About these data: all values are estimated by a machine-learned model of the named method and are neither calculated nor measured. Some random noise has been added.

The entry for a substitutional W atom with the Co-on-Si substitution as its nearest neighbour in silicon records the ML-HSE06 binding energy (cost of moving the two defects far apart, all species neutral) as 1.6 eV.
Our ML-HSE06 estimate of the pair binding energy (energy of the isolated neutral defects minus that of the neutral pair) for a pair of adjacent defects in Si (Fd-3m) comprising one Mn atom in place of a host Si atom and a single Ag interstitial is 1.9 eV.
Note on an extra Mn atom between lattice sites in the first coordination shell of Pt occupying one Ge site in germanium: pair dissociation energy (energy needed to split the neutral pair into isolated neutral defects) with ML-HSE06 is 1.9 eV.
Evaluating the neutral complex binding energy for the first-neighbour pair formed by a single Zr atom replacing Si and one Sr atom in place of a host Ge atom in SiGe, ordered as zinc blende (the real alloy is random) with ML-HSE06 gives 2.47 eV.
At the ML-HSE06 level, the pair binding strength (energy by which the neutral pair lies below its separate neutral constituents) for the Na_Si substitutional defect directly beside a single Na interstitial in SiGe (F-43m) is about 2.22 eV.
The interstitial detachment energy (cost of moving the added interstitial far from the cluster, all species neutral) for an interstitial S atom trapped by a dopant-vacancy complex of composition Te4V in Si, according to ML-HSE06, is 0.5 eV.
System: S at an interstitial site trapped by a complex of one vacancy and one C on adjoining lattice sites in Ge; functional: ML-HSE06; interstitial binding energy (relative to the existing neutral cluster and a distant neutral interstitial, positive if bound): about 3.7 eV.
Within ML-HSE06, the binding energy for SiGe containing a single La atom replacing Ge and one Ga atom in place of a host Si atom as nearest neighbours (remark: all defects neutral) comes to 0.7 eV.
Q: What is the ML-HSE06 capture energy (drop in energy on adding one neutral interstitial to the neutral cluster) for the Nb interstitial held at the vacancy-centred S4V cluster in Ge (Fd-3m)? A: 2.24 eV.
